Compound	Functional	Work of adhesion W_adh for rigid separation [J m-2]
monolayer phosphorene supported on iridium (111)	ML-r²SCAN+rVV10	3.42
monolayer platinum diselenide supported on vanadium disulfide	ML-r²SCAN+rVV10	0.31
monolayer Bi2Se3 on NiAl(110)	ML-r²SCAN+rVV10	1.56
monolayer zirconium nitride chloride supported on indium (001)	ML-r²SCAN+rVV10	0.29
monolayer bismuth selenide supported on iridium (111)	ML-r²SCAN+rVV10	1.30
monolayer WSSe (S side down) on Ag(110)	ML-r²SCAN+rVV10	0.73
monolayer tin selenide supported on magnesium (0001)	ML-r²SCAN+rVV10	0.66
monolayer phosphorene supported on zirconium silicon selenide	ML-r²SCAN+rVV10	0.30
monolayer Bi2Te3 on Tl(0001)	ML-r²SCAN+rVV10	0.49
monolayer phosphorene on VTe2	ML-r²SCAN+rVV10	0.30
monolayer InSe on Rh(110)	ML-r²SCAN+rVV10	1.97
monolayer zirconium disulfide supported on titanium diselenide	ML-r²SCAN+rVV10	0.26